Estimates, from a fitted model

# ML-estimated elastic constant c44 [gigapascals]; ML-estimated thermal conductivity [W/(m K)]; ML-estimated polycrystalline bulk modulus [GPa]
MgBiO3 is 66 3.28 122
Hf3Mn2GeO10 is 66 2.48 170
Mn0.98Co0.01Ca0.0024Sr0.0076GeO3 is 59 4.87 146
CeIn4 is 29 18.4 59
RbNiI3 [P63/mmc, no. 194] is 4.0 0.66 15.6
V0.9Cr0.1 is 35 24.7 168
Eu2ScV3O12 is 51 4.00 131
CaNaO3 is 29 2.37 62
HHgCl is 5.4 0.82 14.2
MnTe3C is 10 2.00 29.5
Sc5Al is 36 11.4 63
F2 is 1.7 2.33 4.01
Fe0.96Ga0.04CO3 is 39 4.20 118
MnSnPb is 28 7.9 46.9
Mn0.08Al1.99Zn0.666Cd0.074Fe0.18O4 is 140 6.9 212
Ni2Ge is 40 22.0 178